Estimates for ideal, clean interfaces

When Ni2In3 (10-10) (P-3m1) on La (0001) (P63/mmc) is calculated with ML-predicted r²SCAN+rVV10, the work of separation is 2.8 J/m².

We ran ML-predicted r²SCAN+rVV10 on P-3m1 TiSe2(0001) on Fm-3m GeTe(111) (remark: this method failed a lab check: work of separation) and found that its work of separation is 0.4 J/m².

We ran ML-predicted r²SCAN+rVV10 on Y2Ge2O7 (100) (P43212) on ZnAl2S4 (111) (Fd-3m) and found that its work of separation is 1.5 J/m².

When Mo2GaC (0001) (P63/mmc) on Zr2Se (010) (Pnnm) is calculated with ML-predicted r²SCAN+rVV10, the work of separation is 3.7 J/m².

We ran ML-predicted r²SCAN+rVV10 on Cmcm HfSi2(010) on Ima2 Ca2Ga2O5(110) (remark: this method failed a lab check: work of separation) and found that its work of separation is 2 J/m².

When the polar orthorhombic hafnia-type ZrO2 (100)/Zr (0001) interface is calculated with ML-predicted r²SCAN+rVV10 (remark: this method failed a lab check: a work of adhesion's change between two substrates), the work of separation is 2.7 J/m².

We ran ML-predicted r²SCAN+rVV10 on I4/m Ga2Te5(121) on R-3m CuGaO2(01-12) and found that its work of separation is 0.6 J/m².

When LaRu2 (100) (Fd-3m) on NdOCl (001) (P4/nmm) is calculated with ML-predicted r²SCAN+rVV10 (remark: this method failed a lab check: work of separation), the work of separation is 0.7 J/m².

We ran ML-predicted r²SCAN+rVV10 on Cmcm ZrSi2(010) on Pnma CaTiO3(010) (remark: this method failed a lab check: work of separation) and found that its work of separation is 3 J/m².

When NiB (010) (Cmcm) on InTe (100) (Fm-3m) is calculated with ML-predicted r²SCAN+rVV10, the work of separation is 1.1 J/m².

We ran ML-predicted r²SCAN+rVV10 on the Sr-terminated SrSnO3 (010)/Ni (001) interface (remark: this method failed a lab check: a work of adhesion's change between two substrates) and found that its work of separation is 1.3 J/m².

When TiO (20-1) (C2/m) on ScSe (100) (Fm-3m) is calculated with ML-predicted r²SCAN+rVV10, the work of separation is 0.9 J/m².

When the Co-terminated CoSi (111)/Cd (0001) interface is calculated with ML-predicted r²SCAN+rVV10 (remark: this method has passed no lab check, and failed one on pairs that react), the work of separation is 1.7 J/m².

We ran ML-predicted r²SCAN+rVV10 on the corundum-type Al2O3 (11−20)/Y (0001) interface (remark: this method failed a lab check: a work of adhesion's change between two substrates) and found that its work of separation is 2.2 J/m².

When Ta (110) (Im-3m) on BeAl2O4 (010) (Pnma) is calculated with ML-predicted r²SCAN+rVV10 (remark: this method failed a lab check: work of separation), the work of separation is 1.5 J/m².

We ran ML-predicted r²SCAN+rVV10 on CoAl (110) (Pm-3m) on ThNi2 (10-11) (P6/mmm) and found that its work of separation is 3.2 J/m².